ML estimates for materials that may not exist (not simulated directly):

Calculations on Mg on Ag's site in Ag2HgSiS4 [Pmn21] with ML-HSE06 (remark: further charges may be stable) yield a transition level above valence band (+1/0) of 1.7 eV.
Calculations on the sulfur self-interstitial in HgZn2Mg3S6 [Imm2, No. 44] with ML-HSE06 (remark: further charges may be stable) yield a transition level above valence band (+1/0) of 0.6 eV.
With ML-r2SCAN+rVV10 with HSE06 band edges, we obtain for La on Sr's site in Sr2MgAs2 [Cmc21] (remark: further charges may be stable) a transition level above valence band (+1/0) of 1.8 eV.
With ML-r2SCAN+rVV10 with HSE06 band edges, we obtain for a tellurium antisite on the selenium site in In2Ca4Te2Se5 [P4/mbm, No. 127] (remark: further charges may be stable) a transition level above valence band (+1/0) of 0.2 eV.